Properties predicted by machine learning

[ML-r²SCAN] BeNiS2 [Pmc2_1]: strongest infrared line = 524 cm-1
[ML-r2SCAN+U+rVV10 and HSE06] Br3F7MnNiRb2Tl3 [P-1]: strongest infrared line = 383 cm-1
[ML-r2SCAN+rVV10 and r2SCAN] As4Si3 [P-43m]: strongest infrared line = 394 cm-1
[ML-r2SCAN and HSE06] N4ThZr2 [Pnma]: strongest infrared line = 224 cm-1
[ML-r²SCAN] Ba5O11Ta2 [C2/c]: strongest infrared line = 330 cm-1
[ML-r²SCAN] Hf3IrO24Sn8Zr4 [R3m]: strongest infrared line = 412 cm-1
[ML-r²SCAN] As4LaO16Y3 [P2_1/c]: strongest infrared line = 777 cm-1
[ML-r2SCAN and HSE06] sodium hyperoxide [Pnnm]: strongest infrared line = 387 cm-1